Predictions of a model fitted to DFT for known or invented materials (not calculations)

ML-r2SCAN run on Mn3Pd4Zn (space group I4/mmm), neutral Zn vacancy, Zn-rich finished: formation energy = 2.11 eV
ML-r²SCAN+rVV10 run on arsenic triselenide (010) [P21/c] with a magnesium germanium arsenide (100) [I-42d] overlayer (remark: this method failed a lab check) finished: work of separation = 0.53 J/m²
ML-r2SCAN run on HfSi2N4 (space group #6) (remark: without LO-TO splitting) finished: highest zone-center phonon frequency = 1021 cm-1
an ML model of the study of adsorption in HSE06+D4 (starting from r²SCAN's structures) run on Sr6ZrGeO2(112) surface (space group #63) finished: adsorption energy of S by HSE06+D4 = -3.47 eV